Note: every value here is a machine-learned estimate of the named method's result; none was calculated or measured. Some random noise has been added.

We report the estimated r2SCAN+rVV10 work of adhesion (energy per area to part the interface into relaxed surfaces, leaving the impurity where the energy is lower) for an overlayer of TiN(001) on M′-fergusonite-structured YTaO4(010) with 3.7 atoms of H per square nanometre at the buried interface (remark: this method failed a lab check: a work of adhesion's change between two substrates) as about 0.50 J m⁻².
Result for a substitutional Be atom placed at the Rh2Ge-on-Si(001) interface (remark: an idealized interface), estimated r²SCAN level, dopant segregation energy (best interface site relative to the semiconductor interior, negative if the interface is preferred): -2.43 eV.
Question: For Li_Ge–Cu_i in quartz-type GeO2, what is the binding energy (positive if they attract) (between neutral defects) in estimated HSE06? Answer: about 6.6 eV.
Applied to the complex formed by a Fe interstitial defect and an Al interstitial defect in CuAu-type InGaAs$_2$ (ordered alloy), estimated HSE06 gives the binding energy E$_b$ (positive means attraction) for neutral pair from neutral constituents as about 1.2 eV.
In estimated HSE06, the association energy (neutral defects, positive if bound) associated with a Ca_Al-F_As pair in B3 aluminium arsenide is 2.70 eV.
The estimated r²SCAN prediction for the minimum segregation energy (interface minus semiconductor interior, at the most favourable site) of one B atom in an interstitial position placed at the Ta2B-on-Si(111) interface (remark: an idealized interface) is -4.4 eV.
We report the estimated HSE06 binding energy (positive if they attract) (between neutral defects) for B on Si's site next to C on Ge's site in zinc-blende SiGe (F-43m, an ordered alloy) as -0.36 eV.
This section concerns an extra Co atom between lattice sites at the junction of NiAs2 and Si(001) (remark: an idealized interface), whose segregation energy per dopant atom in estimated r²SCAN is about -1.48 eV.
